Machine-learning estimates, not calculations

1. P63/mmc Zr3Al3C5(0001) on P63/mmc Zr2InN(0001): estimated r2SCAN+rVV10 work of separation 4.2 J m-2
2. CdS(100) (F-43m)/CaHBr(001) (P4/nmm) interface: estimated r2SCAN+rVV10 work of separation 0.21 J m-2
3. TiN(100) (Fm-3m)/TiSi2(111) (Fddd) interface: estimated r2SCAN+rVV10 work of separation 1.22 J m-2
4. Pt(001)/Mg-terminated cubic perovskite-type KMgF3(001) interface: estimated r2SCAN+rVV10 (remark: this method failed a lab check: a work of adhesion's change between two substrates) work of separation 0.55 J m-2
5. TiGa3(101) (I4/mmm)/CuAl2(211) (I4/mcm) interface: estimated r2SCAN+rVV10 work of separation 2.6 J m-2
6. SrTl(100) (Pm-3m)/Cu2CdSnS4(001) (I-42m) interface: estimated r2SCAN+rVV10 (remark: this method failed a lab check: work of separation) work of separation 2.38 J m-2
7. PtGe2(110) (Pnnm)/RbDyO2(0001) (R-3m) interface: estimated r2SCAN+rVV10 (remark: this method failed a lab check: work of separation) work of separation 0.41 J m-2
8. Ta2Si(112) (I4/mcm)/Ca(111) (Fm-3m) interface: estimated r2SCAN+rVV10 work of separation 2.21 J m-2
9. Pm-3m TmAu(100) on Pnma Sr3GeO(010): estimated r2SCAN+rVV10 (remark: this method failed a lab check: work of separation) work of separation 1.68 J m-2
10. GeTe(11-20) (R3m)/InGaAs2(100) (P-4m2) [zincblende (110)] interface: estimated r2SCAN+rVV10 work of separation 0.52 J m-2
11. Li(111) (Im-3m)/Ba3As2O8(0001) (R-3m) interface: estimated r2SCAN+rVV10 (remark: this method failed a lab check: work of separation) work of separation 0.75 J m-2
12. Pbcn W2C(101) on Pm-3n Mo3Si(111): estimated r2SCAN+rVV10 work of separation 5.3 J m-2